Estimated by a model fitted to DFT

{"compound": "hexagonal Co (0001) on Ti3O (10-11)", "method": "ML-predicted r2SCAN+rVV10", "work of separation per unit area [J/m²]": 4.1}